Learned estimates of DFT results for known or invented materials:

Formula & Space group & Case & Theory & Remark & Energy of defect formation with the Fermi level at the gap centre [eV] \\
\hline
CdCu2O4 & #88 & native Cd interstitial (Cd_i), Δμ at the growth limit of lowest defect ΔHf & ML-r2SCAN with HSE06 band edges & further charges may be stable & 3.21 \\